| Formula | Symmetry | System | Functional | Result |
|---|---|---|---|---|
| La3N2Se(01-12) slab | P-3m1, No. 164 | - | ML-RPBE | adsorption energy of atomic hydrogen at the GGA-RPBE level -0.37 eV |
| InZrCo2(110) slab | Fm-3m, No. 225 | - | ML-DFT (r2SCAN) | E_ads(F) from r2SCAN -1.94 eV |
| NiZr6C4(111) slab | Cmcm, No. 63 | - | ML-DFT (r2SCAN) | E_ads(H) from r2SCAN -1.28 eV |
| lithium indium oxide(110) slab | I-42d, No. 122 | - | an ML model of the study of adsorption in HSE06+D4 (starting from r2SCAN+rVV10's structures) | ΔE_ads(CO) at the HSE06-D4 level -0.68 eV |
| In4NiSr(112) slab | Cmcm, No. 63 | - | an ML model of the study of adsorption in HSE06 (starting from r2SCAN+rVV10's structures) | oxygen adsorption energy calculated with the HSE06 hybrid functional -0.14 eV |
| GaMg2Cu3(10-11) slab | R-3m, No. 166 | - | an ML model of the study of adsorption in HSE06 (starting from r2SCAN's structures) | E_ads of CO (HSE06) -0.90 eV |
| ReCa2O4(10-10) slab | P-62m, No. 189 | - | ML-DFT (r2SCAN) | E_ads(F) from r2SCAN -2.00 eV |
| Au5CuZr3(001) slab | I4mm, No. 107 | - | ML-RPBE | OH adsorption energy (RPBE) -0.20 eV |
| SnBaS2(001) slab | C2/c, No. 15 | - | ML-DFT (r2SCAN) | E_ads(S) from r2SCAN 0.04 eV |
| Rh5WSb6(001) slab | P21/m, No. 11 | - | an ML model of the study of adsorption in HSE06 (starting from r2SCAN's structures) | sulfur adsorption energy calculated with the HSE06 hybrid functional -0.84 eV |
| MnAu5 | Cmmm | (131) surface | ML-RPBE | adsorption energy of atomic hydrogen at the GGA-RPBE level 0.24 eV |
| Li3Cu2Ga | I41/amd | (001) surface | ML-DFT (r2SCAN) | E_ads(C) from r2SCAN 2.90 eV |